Surrogate-model predictions

4H-SiC, 1NN complex of a single La atom replacing C with the Al-on-C substitution / surrogate HSE06 (remark: shallow levels aren't counted) / location of ε(+3/+2) above the valence band edge 0.43 eV
Hf0.5Zr0.5O2 in hafnia's polar orthorhombic form, with Hf and Zr in alternate (001) planes, Ta on the Hf sublattice in the first coordination shell of substitutional P on the Zr site / ML-estimated HSE06 (remark: shallow levels aren't counted) / ε(+2/0) referenced to the valence band edge 4.22 eV